Surrogate-model predictions

According to estimated r²SCAN+rVV10, the P63/mmc K3Sb(0001)/C2/m MnPS3(001) interface has a work per unit area to separate the interface into two free surfaces of 0.47 J m⁻².
According to estimated r²SCAN+rVV10, the P21/m ZrTe3(001)/Pnma MoO3(100) interface (remark: this method failed a lab check: work of separation) has a work per unit area to separate the interface into two free surfaces of 0.3 J m⁻².
At the estimated r²SCAN+rVV10 level, the P63/mmc Nb2GaC(0001)/P-3m1 BaMg2P2(0001) interface (remark: this method failed a lab check: work of separation) shows a work per unit area to separate the interface into two free surfaces of 2.02 J m⁻².
According to estimated r²SCAN+rVV10, the Fm-3m NbN(100)/P21/c Co2Al9(001) interface has a work per unit area to separate the interface into two free surfaces of 2.24 J m⁻².
According to estimated r²SCAN+rVV10, P63/mmc Zr(0001) on I4/mmm Sr2TiO4(110) (remark: this method failed a lab check: work of separation) has a work per unit area to separate the interface into two free surfaces of 2.19 J m⁻².
According to estimated r²SCAN+rVV10, Pm-3m NiAl(110) on Im-3m Cs(100) has a work per unit area to separate the interface into two free surfaces of 0.96 J m⁻².
According to estimated r²SCAN+rVV10, the Im-3m Nb(100)/P6222 NbSi2(10-10) interface has a work per unit area to separate the interface into two free surfaces of 4.76 J m⁻².
At the estimated r²SCAN+rVV10 level, P-3m1 ZrS2(0001) on R-3m Bi2Se3(0001) shows a work per unit area to separate the interface into two free surfaces of 0.24 J m⁻².
At the estimated r²SCAN+rVV10 level, the interface between Ir(001) and CaF2(110) (fluorite structure) (remark: this method failed a lab check: a work of adhesion's change between two substrates) shows a reversible work per unit area to separate the interface into two free surfaces of 0.65 J m⁻².
At the estimated r²SCAN+rVV10 level, Im-3m Li(110) on P63/mmc C(0001) shows a work per unit area to separate the interface into two free surfaces of 0.81 J m⁻².
At the estimated r²SCAN+rVV10 level, the P4/nmm InBi(102)/P2/c YTaO4(001) interface (remark: this method failed a lab check: work of separation) shows a work per unit area to separate the interface into two free surfaces of 0.47 J m⁻².
At the estimated r²SCAN+rVV10 level, Cr(110) on Li2O(111) (antifluorite structure) (remark: this method failed a lab check: a work of adhesion's change between two substrates) shows a reversible work per unit area to separate the interface into two free surfaces of 0.61 J m⁻².
According to estimated r²SCAN+rVV10, the F-43m ScNiSb(110)/P4/nmm ThOS(001) interface has a work per unit area to separate the interface into two free surfaces of 0.92 J m⁻².
According to estimated r²SCAN+rVV10, the interface between Pt3Sn(111) and ZrC(110) (rock salt structure) (remark: this method has passed no lab check, and failed one on pairs that react) has a reversible work per unit area to separate the interface into two free surfaces of 3.88 J m⁻².
According to estimated r²SCAN+rVV10, the P63/mmc Ti(10-11)/Pm-3m ScAl3(100) interface has a work per unit area to separate the interface into two free surfaces of 4.03 J m⁻².
At the estimated r²SCAN+rVV10 level, the interface between Ce(111) and LaOCl(001) (matlockite structure) (remark: this method failed a lab check: a work of adhesion's change between two substrates) shows a reversible work per unit area to separate the interface into two free surfaces of 0.77 J m⁻².